ML estimates for possibly hypothetical materials.

Formula  Space group  Case  Functional  Remark  Result
Zn12ZrGe5O24  P1  Zr on Zn's site  ML-r2SCAN with HSE06 band edges  further charges may be stable  transition level above valence band (+1/0) 3.84 eV
amorphous Zr0.8Mg0.2O1.8/4H-SiC  -  -  ML-r2SCAN with hybrid band edges  a learned potential made the glass; this method failed a lab check  electron barrier 0.42 eV
Y2WO6  P212121  Cl on O's site  ML-r2SCAN with HSE06 band edges  further charges may be stable  transition level above valence band (+1/0) 3.96 eV
amorphous Ti51La34As15 oxide  -  -  ML-r2SCAN with HSE06's shift  a learned potential made the glass; this method failed a lab check  estimated Tauc gap 4.36 eV
intermetallic Mg2TaSn(010) surface  Cmcm  -  ML-r2SCAN  -  work function 3.63 eV
calcium yttrium magnesium nitride Ca2YMg3N6  Pmmn  (031) surface plane  ML-r2SCAN  -  work function 3.11 eV
sodium thallium bromide NaTl5Br6  C2/m  -  ML-r2SCAN+rVV10  -  formation energy -1.05 eV/atom
ordered YGa0.5Al2.5  Amm2  -  ML-PBEsol  -  phonon-limited resistivity at 300 K 16.8 μΩ cm